formula, theory, remark, formation energy [eV/atom]
amorphous Ge86Al14 oxide, ML-DFT-r2SCAN, a learned potential made the glass, -2.22